Machine-learning estimates, not calculations

estimated HSE06 run on β-silicon nitride, Ga–Be defect pair (Ga_N–Beᵢ) finished: binding energy for Ga_N (q = 0) + Beᵢ (q = +1) -> (Ga_N–Beᵢ) (q = +1) (positive = bound) = 2.33 eV
ML-estimated HSE06 run on cuprite cuprous oxide, pair made of substitutional Si on the O site and a vanadium interstitial defect finished: binding energy for Si_O (q = 0) + vanadiumᵢ (q = +1) -> (Si_O–vanadiumᵢ) (q = +1) (positive = bound) = 0.63 eV
surrogate HSE06 run on c-indium oxide, F–N defect pair (F_O–Nᵢ) finished: binding energy for F_O (q = +1) + Nᵢ (q = -1) -> (F_O–Nᵢ) (q = 0) (positive = bound) = 0.95 eV
ML-HSE06 run on ordered Hf₀.₅Zr₀.₅O₂ [#7], As–Sc defect pair (As_Hf–Sc_Hf), atomically ordered alloy finished: binding energy for As_Hf (q = +1) + Sc_Hf (q = -1) -> (As_Hf–Sc_Hf) (q = 0) (positive = bound) = 0.29 eV
estimated HSE06 run on 4H-silicon carbide [#186], pair made of substitutional Sc on the Si site and a vanadium interstitial defect finished: binding energy for Sc_Si (q = -1) + vanadiumᵢ (q = +3) -> (Sc_Si–vanadiumᵢ) (q = +2) (positive = bound) = 2.07 eV
estimated HSE06 run on CuAu-type In₀.₅Ga₀.₅As, Li–Te defect pair (Li_In–Te_As), atomically ordered alloy finished: binding energy for Li_In (q = -2) + Te_As (q = +1) -> (Li_In–Te_As) (q = -1) (positive = bound) = 0.9 eV
surrogate HSE06 run on silicon (Si), pair made of substitutional C and a vanadium interstitial defect finished: binding energy for C_Si (q = 0) + vanadiumᵢ (q = +2) -> (C_Si–vanadiumᵢ) (q = +2) (positive = bound) = -0.03 eV
ML-HSE06 run on ferroelectric orthorhombic hafnium oxide, Lu–Mo defect pair (Lu_Hf–Mo_Hf) finished: binding energy for Lu_Hf (q = -1) + Mo_Hf (q = +1) -> (Lu_Hf–Mo_Hf) (q = 0) (positive = bound) = 0.27 eV
ML-HSE06 run on gallium arsenide (GaAs), Li–Ga defect pair (Li_Ga–Gaᵢ) finished: binding energy for Li_Ga (q = -2) + Gaᵢ (q = +1) -> (Li_Ga–Gaᵢ) (q = -1) (positive = bound) = 1.24 eV
surrogate HSE06 run on m-zirconia, Ca–Se defect pair (Ca_Zr–Se_O) finished: binding energy for Ca_Zr (q = 0) + Se_O (q = +2) -> (Ca_Zr–Se_O) (q = +2) (positive = bound) = 2.02 eV
estimated HSE06 run on h-boron nitride, Mg–Sb defect pair (Mg_B–Sb_B) finished: binding energy for Mg_B (q = -1) + Sb_B (q = 0) -> (Mg_B–Sb_B) (q = -1) (positive = bound) = 0.7 eV
ML-predicted HSE06 run on aluminum nitride (AlN), pair made of substitutional Ta on the Al site and a vanadium interstitial defect finished: binding energy for Ta_Al (q = +2) + vanadiumᵢ (q = +2) -> (Ta_Al–vanadiumᵢ) (q = +4) (positive = bound) = -1.53 eV
surrogate HSE06 run on A-lanthanum oxide, F–Ga defect pair (F_O–Ga_La) finished: binding energy for F_O (q = +1) + Ga_La (q = 0) -> (F_O–Ga_La) (q = +1) (positive = bound) = 0.33 eV
ML-estimated HSE06 run on corundum (alumina), Fe–N defect pair (Fe_Al–N_O) finished: binding energy for Fe_Al (q = 0) + N_O (q = +1) -> (Fe_Al–N_O) (q = +1) (positive = bound) = 0.77 eV
surrogate HSE06 run on 2H-molybdenum disulfide, Fe–In defect pair (Fe_Mo–In_Mo) finished: binding energy for E_F = E_v + E_g/2 (positive = bound) = -0.08 eV
ML-HSE06 run on zinc oxide (ZnO), Sc–Zr defect pair (Sc_Zn–Zr_Zn) finished: binding energy for Sc_Zn (q = +1) + Zr_Zn (q = +2) -> (Sc_Zn–Zr_Zn) (q = +3) (positive = bound) = -0.84 eV